{"compound": "As2Ca3Co3Ge4Ir2Rh", "space_group": "R-3m, rhombohedral", "method": "ML-DFT-r2SCAN", "plasma frequency [eV]": 3.06}
{"compound": "amorphous Si66Ni24Na10 oxide", "method": "ML-DFT-r2SCAN", "remark": "a learned potential made the glass", "static dielectric constant": 5.37}